{"formula": "BaInGaF6", "sg": "P3m1", "case": "Sn on In's site, in the growth that favours it most", "xc": "ML-r2SCAN with HSE06 band edges", "remark": "further charges may be stable", "formation energy with Fermi level in mid gap [eV]": 1.01}